Estimates, from a fitted model

Columns: ML-estimated fundamental band gap [eV]; ML-estimated dielectric constant; ML-estimated formation enthalpy [eV/atom]
Fe1.984P0.0057As0.0038O3 is 2.20 22.4 -1.7
SrHg5S6 (space group C2/m) is 1.64 22.9 -0.59
Al0.16In0.84P is 1.78 11.8 -0.41
Na0.22K0.78Ag2PS4 is 2.91 9.4 -0.58
YbNaK6Sb12S23 is 1.60 23.6 -0.72
Cu2TiCs2O4 is 2.76 9.5 -1.9
KGeBS4 is 3.30 8.0 -0.8
K2SrSiSe4 is 3.26 9.1 -1.4
K3Ca3CrSb4 is 0.63 14.1 -0.72
In2ReTe4Se is 0.46 20.1 -0.25
EuLiP0.9Hf0.1Se4 is 1.90 11.1 -1.2
MnGa2Se0.4S3.6 (space group I-4) is 3.34 9.0 -1.0
SnCdSrS4 is 2.63 10.5 -1.1
V2BaGeO8 (space group Pnma) is 2.86 11.0 -2.5
Ca2MgCu2(SO)2 is 3.00 17.0 -2.0
Ir0.67Te0.1S1.9 is 1.38 13.6 -0.45